Estimates for ideal, clean interfaces

With ML-predicted r2SCAN+rVV10, we obtain for the Fm3̄m Pd(100)/R3̄m Y₂C(0001) interface a work of separation of 4.2 J/m².

With ML-predicted r2SCAN+rVV10, we obtain for the Pm3̄m BaMoO₃(111)/Pm3̄m ScPt₃(111) interface a work of separation of 4.1 J/m².

Calculations on the Pm3̄m ZrRu(111)/R3̄m Ba₃P₂O₈(0001) interface with ML-predicted r2SCAN+rVV10 (remark: this method failed a lab check: work of separation) yield a work of separation of 0.9 J/m².

Calculations on the Pm3̄m ScAl₃(100)/R3̄m Y₂C(101̄4) interface with ML-predicted r2SCAN+rVV10 yield a work of separation of 2.08 J/m².

Calculations on the Im3̄m Nb(110)/P3̄m1 Zr₅Te₆(101̄0) interface with ML-predicted r2SCAN+rVV10 yield a work of separation of 2.56 J/m².

Calculations on the F4̄3m CuI(110)/I4/mmm Tb₂O₂Te(103) interface with ML-predicted r2SCAN+rVV10 yield a work of separation of 0.56 J/m².

Calculations on the P4̄m2 HgCdTe₂(001) [zincblende (100)]/P4/nmm LaOBr(001) interface with ML-predicted r2SCAN+rVV10 yield a work of separation of 0.17 J/m².

With ML-predicted r2SCAN+rVV10, we obtain for the Pm3̄m ScPd₃(111)/Pm3̄m Sc₃InN(111) interface a work of separation of 3.41 J/m².

With ML-predicted r2SCAN+rVV10, we obtain for the Cmcm InI(111)/P3̄m1 La₂O₂S(011̄1) interface a work of separation of 0.39 J/m².

Calculations on the I4/mmm MoSi₂(001)/I4/mcm CoSn₂(101) interface with ML-predicted r2SCAN+rVV10 yield a work of separation of 1.98 J/m².

Calculations on the P6₃/mcm Hf₅Si₃(101̄0)/P6₃/mmc Ti(101̄1) interface with ML-predicted r2SCAN+rVV10 yield a work of separation of 4.07 J/m².

With ML-predicted r2SCAN+rVV10, we obtain for the Amm2 BaTiO₃(010)/Pbcm CaNb₂O₄(100) interface a work of separation of 1.07 J/m².

With ML-predicted r2SCAN+rVV10, we obtain for the P6₃/mmc Sr(0001)/I4/mcm RbN₃(100) interface (remark: this method failed a lab check: work of separation) a work of separation of 0.61 J/m².

With ML-predicted r2SCAN+rVV10, we obtain for the Pnma LaYO₃(001)/Pnma LaScO₃(001) interface a work of separation of 2.78 J/m².

Calculations on the C2/m NbAs₂(001)/P6₃/mmc MoSe₂(0001) interface with ML-predicted r2SCAN+rVV10 (remark: this method failed a lab check: work of separation) yield a work of separation of 0.93 J/m².

Calculations on the P2₁3 CoSi(110)/R3̄m LiRhO₂(101̄4) interface with ML-predicted r2SCAN+rVV10 (remark: this method failed a lab check: work of separation) yield a work of separation of 2.26 J/m².

With ML-predicted r2SCAN+rVV10, we obtain for the Pm3̄n Mo₃Ge(100)/Pm3̄n Cr₃Si(100) interface a work of separation of 4.4 J/m².

With ML-predicted r2SCAN+rVV10, we obtain for Pt(111) on MoO2(010) (tugarinovite structure) (remark: this method has passed no lab check, and failed one on pairs that react) a work of separation of 0.91 J/m².

With ML-predicted r2SCAN+rVV10, we obtain for the P4/mbm Nb₃Si₂(111)/Fm3̄m CaO(100) interface (remark: this method failed a lab check: work of separation) a work of separation of 1.08 J/m².

With ML-predicted r2SCAN+rVV10, we obtain for the Fd3̄m SrPd₂(110)/I4mm Pb₂ZrTiO₆(110) [perovskite (100)] interface (remark: this method failed a lab check: work of separation) a work of separation of 1.43 J/m².

With ML-predicted r2SCAN+rVV10, we obtain for Pnma TiSi(001) on P4/mmm TiAl(001) a work of separation of 3.81 J/m².

Calculations on the I4̄2d AgInSe₂(110)/P4/nmm LaCuOSe(100) interface with ML-predicted r2SCAN+rVV10 yield a work of separation of 0.63 J/m².

With ML-predicted r2SCAN+rVV10, we obtain for the F4̄3m AlSb(110)/I4/mmm Ca₄P₂O(001) interface a work of separation of 0.65 J/m².

Calculations on the P6₃/mmc Ta₂AlC(0001)/Pnma Ru₄Si₃(001) interface with ML-predicted r2SCAN+rVV10 yield a work of separation of 5.28 J/m².